β-Ga2O3/β-Al0.75In0.5Ga0.75O3 on β-In0.5Ga1.5O3(001) by an ML model of a dielectric-dependent hybrid+SOC (remark: this method failed a lab check) -> conduction band discontinuity ΔEc (positive if higher in the second layer) 0.22 eV